Task: estimate the ML-r2SCAN+rVV10 result for K3AgSe2 (space group #167).
Answer: constant-volume specific heat capacity at 298 K 0.379 kJ/(kg K)

Task: estimate the ML-r2SCAN result for Sr3Cu3Si4 (space group #220).
Answer: constant-volume specific heat capacity at 298 K 0.411 kJ/(kg K)

Q: What does ML-r2SCAN give for AcZr3MnTe2O3 (space group #12)?
A: The constant-volume specific heat capacity at 298 K is 0.262 kJ/(kg K).

Q: What does ML-r2SCAN give for Mn2Fe2OSe2F2 (space group #220)?
A: The constant-volume specific heat capacity at 298 K is 0.473 kJ/(kg K).

Q: What does ML-r2SCAN+U give for AgOCoF6 (space group #163)?
A: The constant-volume specific heat capacity at 298 K is 0.621 kJ/(kg K).

Task: estimate the ML-r2SCAN+U result for Ni5Al6O14 (space group Pmma).
Answer: constant-volume specific heat capacity at 298 K 0.642 kJ/(kg K)

Task: estimate the ML-r2SCAN+rVV10 result for C4H7ClN2Na2Se4S (space group Imma).
Answer: constant-volume specific heat capacity at 298 K 0.608 kJ/(kg K)

Q: What does ML-r2SCAN give for La4C3 (space group I-43d)?
A: The constant-volume specific heat capacity at 298 K is 0.269 kJ/(kg K).

Q: What does ML-r2SCAN give for CaVF5 (space group #81)?
A: The constant-volume specific heat capacity at 298 K is 0.784 kJ/(kg K).

Task: estimate the ML-r2SCAN+rVV10 result for MoGeO3 (space group #12).
Answer: constant-volume specific heat capacity at 298 K 0.433 kJ/(kg K)

Q: What does ML-r2SCAN give for MgMn3B2 (space group #181)?
A: The constant-volume specific heat capacity at 298 K is 0.568 kJ/(kg K).

Task: estimate the ML-r2SCAN result for Pb3(VO4)2 (space group #15).
Answer: constant-volume specific heat capacity at 298 K 0.300 kJ/(kg K)

Task: estimate the ML-r2SCAN+rVV10 result for Ba2Sr2DySbS (space group I4mm).
Answer: constant-volume specific heat capacity at 298 K 0.220 kJ/(kg K)

Q: What does ML-r2SCAN give for Cs2ZnF4 (space group #62)?
A: The constant-volume specific heat capacity at 298 K is 0.396 kJ/(kg K).

Q: What does ML-r2SCAN+U give for Pb5Sm8Mn4O21 (space group I4/m)?
A: The constant-volume specific heat capacity at 298 K is 0.286 kJ/(kg K).

Q: What does ML-r2SCAN+rVV10 give for Li3PaSn2Se6 (space group #12)?
A: The constant-volume specific heat capacity at 298 K is 0.297 kJ/(kg K).

Task: estimate the ML-r2SCAN result for CsSm3F10 (space group #225).
Answer: constant-volume specific heat capacity at 298 K 0.397 kJ/(kg K)

Task: estimate the ML-r2SCAN+rVV10 result for Cd2GeSiTe4 (space group #82).
Answer: constant-volume specific heat capacity at 298 K 0.227 kJ/(kg K)

Q: What does ML-r2SCAN give for CsHoP4O12 (space group #142)?
A: The constant-volume specific heat capacity at 298 K is 0.470 kJ/(kg K).

Q: What does ML-r2SCAN give for Ca2ThCl8 (space group #71)?
A: The constant-volume specific heat capacity at 298 K is 0.439 kJ/(kg K).

Q: What does ML-r2SCAN+rVV10 give for Ga2MgF12 (space group #2)?
A: The constant-volume specific heat capacity at 298 K is 0.786 kJ/(kg K).

Q: What does ML-r2SCAN+rVV10 give for SnGeTe4 (space group Cmc21)?
A: The constant-volume specific heat capacity at 298 K is 0.207 kJ/(kg K).

Task: estimate the ML-r2SCAN result for Ca3TeO6 (space group #148).
Answer: constant-volume specific heat capacity at 298 K 0.561 kJ/(kg K)

Task: estimate the ML-r2SCAN result for Al2GeS (space group #122).
Answer: constant-volume specific heat capacity at 298 K 0.550 kJ/(kg K)